Estimates from a network trained on simulations for real and hypothetical materials (not simulated directly)

Compound  Symmetry  System  Functional  Remark  Result
cubic NiAl(110) on cubic GaAs(100)  -  -  ML-r2SCAN+rVV10  this method failed a lab check  W$_{sep}$ 1.76 J/m²
Re in the Cu matrix (T = 900 K)  -  -  ML-r²SCAN  -  free energy change per solute atom on segregation from the bulk to grain boundaries -0.26 eV
LaNb3O9  Pmmn  at 300 K  ML-r²SCAN  -  lattice thermal conductivity κ$_{l}$ in the absence of isotopic disorder 2.91 W/m·K
P63/mmc Hf3Al3C5(0001) on P3121 Te(10-10)  -  -  ML-r2SCAN+rVV10  this method failed a lab check  W$_{sep}$ 2.09 J/m²
Ag$_{8}$Cu$_{2}$GaIn$_{2}$Zn  Cmmm  -  ML-HSE06  -  predicted E$_{g}$ 0.00 eV
YZn2O2(PO4)  Pnma  (212) surface  ML-r²SCAN  -  ionisation energy 6.53 eV
SiGe(110) contacted by La$_{4}$Rh$_{3}$  -  -  ML-r2SCAN with HSE06 band edges  this method failed a lab check  Schottky barrier to the conduction band 0.64 eV
Rb5NdNbBiO8  P-1  -  ML-r²SCAN  -  average linear thermal expansion coefficient at 300 K 15.3 ×10⁻⁶ K⁻¹